Estimates for ideal, clean interfaces

| Compound | Theory | Remark | Interfacial work of separation [J m⁻²] |
|---|---|---|---|
| Pd₂B(110)/Co₂MnSi(110) stack | ML-r2SCAN+rVV10 | - | 3 |
| ScPt(110)/AuZn(110) stack | ML-r2SCAN+rVV10 | - | 2.64 |
| B₁₃C₂(0001)/TaO₂(101) stack | ML-r2SCAN+rVV10 | - | 3.63 |
| Pd₂Si(10-10)/TmAu(110) stack | ML-r2SCAN+rVV10 | - | 2.92 |
| Ta₂Si(101) (CuAl2 structure)–Sr(111) interface | ML-r2SCAN+rVV10 | this method has passed no lab check, and failed one on pairs that react | 1.78 |
| Pnma CaTiO3(010) on Pnma LaCrO3(001) | ML-r2SCAN+rVV10 | - | 1.43 |
| Fm-3m Pt(111) on I41md NbP(001) | ML-r2SCAN+rVV10 | - | 5.48 |
| TaB(001)/FeGa₃(111) stack | ML-r2SCAN+rVV10 | this method failed a lab check: work of separation | 3.42 |
| hexagonal BN(0001)/ZnPdF₆(0001) stack | ML-r2SCAN+rVV10 | - | 0.67 |
| RuO₂(101) (rutile structure)–Ir(001) interface | ML-r2SCAN+rVV10 | this method has passed no lab check, and failed one on pairs that react | 3.1 |
| OsAl₂(001)/OsSb₂(101) stack | ML-r2SCAN+rVV10 | - | 2.7 |
| Al(110)/Li₂AgSb(110) stack | ML-r2SCAN+rVV10 | this method failed a lab check: work of separation | 1.22 |
| VNi₃(101)/Pd₄Se(100) stack | ML-r2SCAN+rVV10 | - | 4.92 |
| BaSnO₃(100)/YPO₄(110) stack | ML-r2SCAN+rVV10 | - | 1.19 |
| Sb(0001)/MgF₂(100) stack | ML-r2SCAN+rVV10 | this method failed a lab check: work of separation | 0.22 |
| Fm-3m Cu(110) on F-43m BeSe(100) | ML-r2SCAN+rVV10 | this method failed a lab check: work of separation | 1.55 |